{"compound": "KBiMo2O8", "space_group": "P-3m1", "method": "ML-r²SCAN", "electron effective mass [m₀]": 1.9}
{"compound": "KOH·3H2O", "space_group": "P2_1/c, no. 14", "method": "ML-r2SCAN+rVV10", "electron effective mass [m₀]": 0.5}
{"compound": "K2TiYSe4", "space_group": "Pbam", "method": "ML-r2SCAN+rVV10", "electron effective mass [m₀]": 2.1}
{"compound": "Ba1 Mn1 O5 Sm1", "space_group": "P1, no. 1", "method": "ML-r2SCAN+U", "electron effective mass [m₀]": 6}
{"compound": "Ag3Sc7O12", "space_group": "P-31m", "method": "ML-r2SCAN+rVV10", "electron effective mass [m₀]": 1.0}
{"compound": "K2 P1 Rb1", "space_group": "P6_3/mmc, no. 194", "method": "ML-r2SCAN+rVV10", "electron effective mass [m₀]": 0.20}
{"compound": "Cl5 K2 O1 Te1", "space_group": "Pnma, no. 62", "method": "ML-r2SCAN+U+rVV10", "electron effective mass [m₀]": 6}
{"compound": "F6 Ni1 Sn1", "space_group": "R-3, no. 148", "method": "ML-r²SCAN", "electron effective mass [m₀]": 0.6}
{"compound": "Br6 Cs3 K1 Rb2", "space_group": "C2/m, no. 12", "method": "ML-r2SCAN+rVV10", "electron effective mass [m₀]": 0.4}
{"compound": "Ce1 Se4 Te1", "space_group": "P2/m, no. 10", "method": "ML-r2SCAN+rVV10", "electron effective mass [m₀]": 23}
{"compound": "Hf2 Mg3 N6 Ti1", "space_group": "C2/m, no. 12", "method": "ML-r²SCAN", "electron effective mass [m₀]": 0.5}
{"compound": "Ag1 Br3 Mn1", "space_group": "C2/m, no. 12", "method": "ML-r2SCAN+U", "electron effective mass [m₀]": 0.3}
{"compound": "K4 S8 U1 Y3", "space_group": "R-3m, no. 166", "method": "ML-r2SCAN+rVV10", "electron effective mass [m₀]": 0.5}
{"compound": "Rb3Br2Cl", "space_group": "P-3m1", "method": "ML-r2SCAN+rVV10", "electron effective mass [m₀]": 0.4}
{"compound": "C7H7ZnVS6", "space_group": "C2/c, no. 15", "method": "ML-r2SCAN+rVV10", "electron effective mass [m₀]": 11}
{"compound": "Mg2GaTcN4", "space_group": "Pmn21", "method": "ML-r²SCAN", "electron effective mass [m₀]": 2.2}